Surrogate-model predictions

crystal & space group & system & functional & result \\
\hline
GaAs & F-43m & vanadium migration by the interstitial mechanism, zinc-blende, charge 0 & ML-r²SCAN & migration barrier 1.13 eV \\
α-Al2O3 & - & Cu interstitial next to the Zr_Al substitutional defect & ML-predicted HSE06 & pair binding energy at total charge +4 -1.08 eV \\